Surrogate-model predictions

{"compound": "4H-SiC", "space_group": "P63mc", "system": "Ni on Si's site next to interstitial H", "method": "surrogate HSE", "binding energy (> 0 is attractive) for Ni(Si)^{0} + H(i)^{+1} ⇌ (Ni(Si)–H(i))^{+1} [eV]": 1}
{"compound": "wurtzite GaN", "system": "Mo diffusing interstitially, q = +1", "method": "surrogate HSE", "migration barrier [eV]": 1.91}
{"compound": "diamond cubic Si", "space_group": "Fd-3m", "system": "Mg on Si's site next to Sn on Si's site", "method": "surrogate HSE", "binding energy (> 0 is attractive) for Mg(Si)^{+1} + Sn(Si)^{0} ⇌ (Mg(Si)–Sn(Si))^{+1} [eV]": 0.6}
{"compound": "diamond-cubic Ge", "space_group": "No. 227", "system": "Be substitutional adjacent to an As substitutional (BeGe–AsGe)", "method": "ML-HSE", "binding energy (> 0 is attractive) for neutral defects [eV]": 1.49}
{"compound": "cuprite Cu2O", "system": "Sb dopant on a Cu site adjacent to a P dopant on an O site (SbCu–PO)", "method": "estimated HSE", "remark": "shallow levels aren't counted", "E_CBM - E(0/−1) [eV]": 0.05}
{"compound": "ZnTe", "space_group": "F-43m", "system": "Si migration by the vacancy mechanism, zinc-blende, on Te's site, paired with a vacancy of Te, charge +2", "method": "ML-estimated r²SCAN", "migration barrier [eV]": 1.36}
{"compound": "o-HfO2", "space_group": "No. 29", "system": "Li in an interstitial position adjacent to a Sc dopant on a Hf site (Li(i)–Sc(Hf))", "method": "ML-predicted HSE", "remark": "shallow levels aren't counted", "E(0/−2) - E_VBM [eV]": 5.71}
{"compound": "bixbyite In2O3", "space_group": "Ia-3", "system": "Ga on In's site next to Sr on In's site", "method": "ML-estimated HSE", "binding energy (> 0 is attractive) for neutral defects [eV]": 0.5}
{"compound": "α-Al2O3", "space_group": "No. 167", "system": "H in an interstitial position adjacent to a Fe dopant on an Al site (H(i)–Fe(Al))", "method": "ML-HSE", "remark": "shallow levels aren't counted", "E_CBM - E(+2/+1) [eV]": 7.41}
{"compound": "zinc-blende SiGe", "space_group": "No. 216", "system": "Y dopant on a Si site adjacent to a Ga dopant on a Si site (YSi–GaSi), ordered arrangement of the alloy atoms", "method": "surrogate HSE", "binding energy (> 0 is attractive) for Ga(Si)^{-1} + Y(Si)^{+1} + h⁺ ⇌ (Ga(Si)–Y(Si))^{+1} [eV]": 0.33}
{"compound": "w-AlN", "system": "Zr dopant on an Al site adjacent to a Ta dopant on an Al site (ZrAl–TaAl)", "method": "ML-estimated HSE", "binding energy (> 0 is attractive) for n-type limit, EF = Ec [eV]": 1.34}
{"compound": "monoclinic ZrO2", "system": "Sn dopant on a Zr site adjacent to a Ge dopant on a Zr site (SnZr–GeZr)", "method": "surrogate HSE", "binding energy (> 0 is attractive) for Ge(Zr)^{-2} + Sn(Zr)^{0} ⇌ (Ge(Zr)–Sn(Zr))^{-2} [eV]": 0.17}
{"compound": "wurtzite ZnO", "space_group": "P63mc", "system": "N on O's site next to interstitial Fe", "method": "ML-estimated HSE", "binding energy (> 0 is attractive) for N(O)^{-1} + Fe(i)^{+1} ⇌ (N(O)–Fe(i))^{0} [eV]": 0.96}
{"compound": "zinc-blende InP", "space_group": "No. 216", "system": "W dopant on an In site adjacent to a Ca dopant on an In site (WIn–CaIn)", "method": "estimated HSE", "remark": "shallow levels aren't counted", "E_CBM - E(+2/+1) [eV]": 0.72}
{"compound": "rutile TiO2", "space_group": "No. 136", "system": "Zr dopant on a Ti site adjacent to a Br dopant on an O site (ZrTi–BrO)", "method": "estimated HSE", "binding energy (> 0 is attractive) for Br(O)^{+1} + Zr(Ti)^{0} ⇌ (Br(O)–Zr(Ti))^{+1} [eV]": -0.15}
{"compound": "BN", "space_group": "F-43m", "system": "C on B's site next to Mg on B's site", "method": "ML-HSE", "binding energy (> 0 is attractive) for C(B)^{-1} + Mg(B)^{-1} ⇌ (C(B)–Mg(B))^{-2} [eV]": 0.34}
{"compound": "diamond (C)", "system": "K in an interstitial position adjacent to an O substitutional (K(i)–O(C))", "method": "surrogate HSE", "binding energy (> 0 is attractive) for O(C)^{-2} + K(i)^{+1} ⇌ (O(C)–K(i))^{-1} [eV]": 5.13}
{"compound": "InGaZnO4", "space_group": "No. 10", "system": "Mg dopant on an In site adjacent to a Ga-on-O antisite defect (MgIn–GaO), ordered arrangement of the alloy atoms", "method": "ML-predicted HSE", "remark": "shallow levels aren't counted", "E(0/−1) - E_VBM [eV]": 2.91}
{"compound": "argutite (GeO2)", "system": "Hf dopant on a Ge site adjacent to a Ca dopant on a Ge site (HfGe–CaGe)", "method": "ML-HSE", "binding energy (> 0 is attractive) for EF = Ev + Eg/2 [eV]": 0.12}
{"compound": "zinc-blende ZnS", "space_group": "F-43m", "system": "Mg on Zn's site next to interstitial Cu", "method": "surrogate HSE", "binding energy (> 0 is attractive) for Mg(Zn)^{0} + Cu(i)^{+2} ⇌ (Mg(Zn)–Cu(i))^{+2} [eV]": 0.09}
{"compound": "beta-Si3N4", "system": "Mn dopant on a Si site adjacent to a Fe dopant on a Si site (MnSi–FeSi)", "method": "ML-estimated HSE", "binding energy (> 0 is attractive) for Fe(Si)^{-2} + Mn(Si)^{-2} ⇌ (Fe(Si)–Mn(Si))^{-4} [eV]": -1.68}
{"compound": "2H-WS2", "space_group": "No. 194", "system": "Co in an interstitial position adjacent to a Si dopant on a S site (Co(i)–Si(S))", "method": "ML-predicted HSE", "remark": "shallow levels aren't counted", "E(+1/0) - E_VBM [eV]": 0.3}
{"compound": "beta-Ga2O3", "system": "Si dopant on an O site adjacent to a Si dopant on a Ga site (SiO–SiGa)", "method": "estimated HSE", "binding energy (> 0 is attractive) for Si(Ga)^{+1} + Si(O)^{-2} ⇌ (Si(Ga)–Si(O))^{-1} [eV]": 1.25}
{"compound": "alpha-quartz SiO2", "space_group": "No. 154", "system": "O self-interstitial adjacent to a C dopant on an O site (O(i)–C(O))", "method": "ML-estimated HSE", "remark": "shallow levels aren't counted", "E(+2/+1) - E_VBM [eV]": 1.81}
{"compound": "HfZrO4", "space_group": "No. 7", "system": "N dopant on an O site adjacent to a Ge dopant on a Zr site (NO–GeZr), ordered arrangement of the alloy atoms", "method": "ML-predicted HSE", "remark": "shallow levels aren't counted", "E(+1/−1) - E_VBM [eV]": 2.13}
{"compound": "ZB GaAs", "system": "W dopant on a Ga site adjacent to an As-on-Ga antisite defect (WGa–AsGa)", "method": "surrogate HSE", "binding energy (> 0 is attractive) for As(Ga)^{0} + W(Ga)^{-1} ⇌ (As(Ga)–W(Ga))^{-1} [eV]": 0.4}
{"compound": "zinc-blende GaP", "space_group": "No. 216", "system": "K in an interstitial position adjacent to a Te dopant on a P site (K(i)–Te(P))", "method": "surrogate HSE", "binding energy (> 0 is attractive) for EF = Ev + Eg/2 [eV]": -0.34}
{"compound": "rock-salt MgO", "system": "Mg vacancy adjacent to a Se dopant on an O site (VMg–SeO)", "method": "estimated HSE", "remark": "shallow levels aren't counted", "E(+3/+2) - E_VBM [eV]": 0.53}
{"compound": "sinoite (Si2N2O)", "system": "La dopant on a Si site adjacent to an As dopant on a N site (LaSi–AsN)", "method": "surrogate HSE", "binding energy (> 0 is attractive) for As(N)^{0} + La(Si)^{0} ⇌ (As(N)–La(Si))^{0} [eV]": 1.44}
{"compound": "CuAu-type InGaAs2", "system": "arsenic divacancy (VAs–VAs), ordered arrangement of the alloy atoms", "method": "ML-predicted HSE", "binding energy (> 0 is attractive) for V(As)^{+1} + V(As)^{+1} ⇌ (V(As)–V(As))^{+2} [eV]": 0.02}
{"compound": "2H-WSe2", "space_group": "P63/mmc", "system": "Ti on W's site next to interstitial O", "method": "ML-predicted HSE", "binding energy (> 0 is attractive) for Ti(W)^{0} + O(i)^{0} ⇌ (Ti(W)–O(i))^{0} [eV]": 0.59}